Rough figures, taken from calculations and perturbed at random.

Q: What is the approximate HSE06+SOC segregation energy from the bulk for C substituting for Si in plane 3 (site 2, 4 Si neighbors) at the a-Ti0.50Si0.50/Si interface, sample 26? A: -0.49 eV.
When P for Si in plane 2 (site 1, with 3 Ge and 1 Si as neighbours) at a contact of amorphous Ni0.50(Si,Ge)0.50 on Si0.5Ge0.5, sample 4 is treated with approximate r²SCAN (VASP, relaxed), the segregation energy from the bulk is about -1.16 eV.
The approximate r²SCAN (Ansatz, on VASP's structure) value of the segregation energy from the bulk for the P_Si point defect in layer 1 of Si0.5Ge0.5/a-Ti0.62(Si,Ge)0.38 interface sample 1 (site 3, coordination environment: 2 Ti, 1 Ge, 2 Si) is -1.07 eV.
System: B for Si in plane 3 (site 1, with 4 Si as neighbours) at a contact of amorphous Ti0.62(Si,Ge)0.38 on Si0.5Ge0.5, sample 3; functional: approximate r²SCAN (VASP, relaxed); segregation energy from the bulk: about 0.22 eV.
The table lists the approximate r²SCAN (VASP, unrelaxed) segregation energy from the bulk for the S dopant occupying void site 3, surrounded by 3 Ti, 1 Ge and 3 Si atoms, in the film of amorphous-Ti0.50(Si,Ge)0.50-on-Si0.5Ge0.5 contact sample 10 as 2.6 eV.
The segregation energy from the bulk that approximate r²SCAN (VASP, relaxed, force limit: 0.01) assigns to Ga for Si in plane 3 (site 1, with 3 Ge and 1 Si as neighbours) at a contact of amorphous Ti0.50(Si,Ge)0.50 on Si0.5Ge0.5, sample 4 is about -0.7 eV.
For the B-doped a-Ti0.50Si0.50/Si contact (wide-cell sample 1, dopant on Si site 1 in plane 3, with 4 Si neighbors), approximate r²SCAN (VASP, unrelaxed) gives the segregation energy from the bulk as about -1.1 eV.
The approximate HSE06 (VASP, unrelaxed, k points: 2) data give the segregation energy from the bulk for the As_Si defect at film site 13 of Si/a-Ti0.50Si0.50 interface sample 6 (coordination environment: 6 Ti, 2 Si) as -0.8 eV.
For Al for Si in plane 5 (site 1, with 1 Ge and 3 Si as neighbours) at a contact of amorphous Ti0.33(Si,Ge)0.67 on Si0.5Ge0.5, sample 4, approximate HSE06 (VASP, unrelaxed) gives the segregation energy from the bulk as about -0.50 eV.
The entry for B substituting for Si in plane 5 (site 1, 4 Si neighbors) at the a-Ti0.50Si0.50/Si interface, sample 26 records the approximate r²SCAN (VASP, relaxed) segregation energy from the bulk as -0.5 eV.
For the Ga_Si defect at film site 10 of Si/a-Ni0.50Si0.50 interface sample 3 (coordination environment: 7 Ni, 2 Si), approximate r²SCAN (VASP, relaxed) gives the segregation energy from the bulk as about -0.74 eV.
